Surrogate-model predictions

- β-gallia, Se<sub>O</sub>-Zr<sub>Ga</sub> complex: ML-HSE E<sub>bind</sub> (neutral defects, energy cost of separating the pair) -0.38 eV
- zinc blende Si<sub>0.5</sub>Ge<sub>0.5</sub>, Br<sub>Ge</sub>-Pd<sub>Si</sub> complex, atomically ordered alloy: ML-predicted HSE E<sub>bind</sub> (Br<sub>Ge</sub>[0] + Pd<sub>Si</sub>[−1] → (Br<sub>Ge</sub>-Pd<sub>Si</sub>)[−1], energy cost of separating the pair) 1.6 eV
- 4H-carborundum, Ga<sub>Si</sub>-Pd<sub>C</sub> complex: ML-HSE (remark: shallow levels aren't counted) (−1/0) thermodynamic transition level above the valence band edge 2.01 eV
- low quartz (silicon dioxide), Li<sub>Si</sub>-Nb<sub>Si</sub> complex: ML-HSE (remark: shallow levels aren't counted) (−3/−2) thermodynamic transition level above the valence band edge 7.44 eV
- zinc blende aluminium arsenide in F-43m, No. 216, molybdenum hopping between interstitial positions, q=+3: ML-r²SCAN migration barrier 1.8 eV
- HfZrO4 in Pc, Ta migration by the interstitial mechanism, ordered ferroelectric, charge +3: estimated r²SCAN migration barrier 2.3 eV
- InGaZnO4 in P2/m, Ag on Zn's site next to Re on Ga's site, an ordered alloy: surrogate HSE (remark: shallow levels aren't counted) (+2/+3) thermodynamic transition level below the conduction band edge 1.44 eV
- ZB gallium(III) arsenide, Zn<sub>Ga</sub>-Na<sub>i</sub> complex: ML-HSE E<sub>bind</sub> (Fermi energy at mid-gap, energy cost of separating the pair) 0.4 eV
- rhombohedral lanthanum aluminum oxide in R-3c, No. 167, B<sub>La</sub>-Vac<sub>Al</sub> complex: ML-predicted HSE (remark: shallow levels aren't counted) (−3/−1) thermodynamic transition level below the conduction band edge 4.09 eV
- tetragonal stannous oxide in P4/nmm, No. 129, manganese hopping between interstitial positions, q=+3: estimated r²SCAN migration barrier 0.74 eV
- rutile stannic oxide in P4<sub>2</sub>/mnm, No. 136, molybdenum hopping between interstitial positions, q=+4: surrogate HSE migration barrier 1.49 eV
- monoclinic HfO2 in P21/c, Si on Hf's site next to interstitial Li: surrogate HSE E<sub>bind</sub> (Si<sub>Hf</sub>[−2] + Li<sub>i</sub>[+1] → (Si<sub>Hf</sub>-Li<sub>i</sub>)[−1], energy cost of separating the pair) 1.45 eV
- wurtzite BeO in P63mc, In on Be's site next to interstitial Co: ML-predicted HSE (remark: shallow levels aren't counted) (−4/−2) thermodynamic transition level above the valence band edge 9.38 eV
- La2O3 in P-3m1, Ag migration by the interstitial mechanism, hexagonal, charge +2: ML-predicted r²SCAN migration barrier 1.11 eV
- anatase (titania), I<sub>O</sub>-Re<sub>Ti</sub> complex: surrogate HSE E<sub>bind</sub> (I<sub>O</sub>[+1] + Re<sub>Ti</sub>[+3] → (I<sub>O</sub>-Re<sub>Ti</sub>)[+4], energy cost of separating the pair) -0.44 eV
- diamond-cubic carbon in Fd-3m, No. 227, gold hopping between interstitial positions, q=0: estimated r²SCAN migration barrier 4.51 eV